ML estimates for real and hypothetical materials (not simulated directly):

Crystal & Space group & System & Functional & Remark & Formation energy at the VBM for charge state 0 [eV] \\
\hline
AlN (aluminium nitride) & P63mc & Ag-on-Al substitution, in the growth regime where the defect forms most readily & ML-r2SCAN with HSE06 band edges & further charges may be stable & 5.61 \\
Na3BN2 & P21/c & N interstitial, in the growth regime where the defect forms most readily & ML-r2SCAN with HSE06 band edges & further charges may be stable & 2.85 \\